- Zn4Ni7Sb6 (Im-3m): ML-r2SCAN estimated band gap Eg 0.00 eV
- FO5Ti3 (Pmn21): ML-r²SCAN+U estimated band gap Eg 0.43 eV
- Co5Ge7Mg2Nd3Sn (P4/nmm): ML-r2SCAN (remark: 4f levels left out) estimated band gap Eg 0.00 eV
- MnPd2Zn3 (P4/mmm): ML-r2SCAN estimated band gap Eg 0.00 eV
- O5RuV2 (Pc): ML-r²SCAN+U+rVV10 estimated band gap Eg 0.10 eV
- Cu3In3Sr (Pmmn): ML-r2SCAN estimated band gap Eg 0.00 eV
- GaInLa (Cc): ML-r2SCAN estimated band gap Eg 0.00 eV
- C12H13MgI2N5 (P-1): ML-r²SCAN+rVV10 estimated band gap Eg 2.38 eV
- GeIn2Te6 (C2/c): ML-r²SCAN+rVV10 estimated band gap Eg 0.88 eV
- Ca2O12PdTe4 (Pccm): ML-r2SCAN estimated band gap Eg 1.96 eV
- Hf2ZrSi2AuZn3 (Pm): ML-r2SCAN estimated band gap Eg 0.00 eV
- Nb2Ag6S6O3 (P42): ML-r²SCAN+rVV10 estimated band gap Eg 0.00 eV